This document contains no calculations or measurements, only machine-learned estimates of what each named method would give. Some random noise has been added.

For the binding energy (drop in energy from two distant neutral defects to one neutral pair) of substitutional Li on the Si site directly beside the Mg-on-Si substitution in SiGe, ordered as zinc blende (the real alloy is random), estimated HSE06 yields about 1.34 eV.
Question: For a vacancy with two C and one N on neighbouring lattice sites in Ge (Fd-3m), what is the overall cluster binding energy (all species neutral, positive when more stable than the fully separated parts) in estimated HSE06? Answer: 2.2 eV.
For reference, the estimated HSE06 sequential binding energy (energy with which the preformed neutral cluster holds one further neutral interstitial) for the complex formed when an interstitial Ta atom joins the Sb4V cluster in germanium is 1.73 eV.
What does estimated HSE06 give for the incremental binding energy (separate cluster and interstitial minus the combined complex, all neutral) of Si (Fd-3m) containing an interstitial Hf atom attached to a vacancy with two P on neighbouring lattice sites? 3.3 eV.
For Co on the Si sublattice adjacent to one Ag atom in place of a host Si atom in silicon, the neutral-state binding energy at the estimated HSE06 level of theory is 0.25 eV.
Checked the estimated HSE06 interstitial detachment energy (cost of moving the added interstitial far from the cluster, all species neutral) for the complex formed when an extra Fe atom between lattice sites joins the vacancy-dopant cluster Se3V in silicon and got 1.1 eV.
Our estimated HSE06 estimate of the neutral complex binding energy for Ge with the Ca-on-Ge substitution sitting right next to N at an interstitial site is 1.9 eV.
Estimated HSE06 | one Zn atom in an interstitial position trapped by a complex of one vacancy and four Si on adjoining lattice sites in Ge (Fd-3m) (remark: all defects neutral) | binding energy of the added interstitial | 4.5 eV
With estimated HSE06, the pairwise binding energy for interstitial Zr adjacent to a substitutional W atom in silicon (remark: all defects neutral) is 2.39 eV.
The estimated HSE06 prediction for the interstitial-to-cluster binding energy of the Au interstitial trapped by a dopant-vacancy complex of composition MgV in Ge (Fd-3m) (remark: all defects neutral) is about 3.5 eV.
Method: estimated HSE06; property: incremental interstitial binding energy; structure: the Cl interstitial attached to a vacancy decorated with three Ga on adjacent substitutional sites in Si (Fd-3m) (remark: all defects neutral); value: 4.74 eV.
Applied to an extra vanadium atom between lattice sites held at a monovacancy with four C substituted in its first shell in germanium, estimated HSE06 gives the capture energy (drop in energy on adding one neutral interstitial to the neutral cluster) as 4.2 eV.
What does estimated HSE06 give for the defect binding energy (pair and separate parts all uncharged, positive means bound) of a complex of Cd at a site normally held by Ge and a single Au interstitial at nearest-neighbour separation in SiGe, ordered as zinc blende (the real alloy is random)? 1.5 eV.
Going by estimated HSE06, the pair binding energy (neutral charge states, negative if unbound) for substitutional Be adjacent to the O_Ge substitutional defect in Ge should be 1.3 eV.
